# Surrogate-model predictions for real and hypothetical materials (not calculations)

1. amorphous Al48Lu43Ti9 oxide: ML-r²SCAN with HSE06's shift (remark: a learned potential made the glass; this method failed a lab check) estimated Tauc gap 4.44 eV
2. glassy 53.3ZrO2·38HfO2·8.7Ta2O5: ML-r²SCAN with HSE06's shift (remark: a learned potential made the glass; this method failed a lab check) estimated Tauc gap 4.96 eV